Surrogate-model predictions

Q: What does estimated HSE06 give for a complex of the Si vacancy and a Li_i interstitial in β-Si3N4?
A: The binding energy (positive if they attract) (v_Si(-1) + Li_i(+1) → v_Si–Li_i(0)) is 2.26 eV.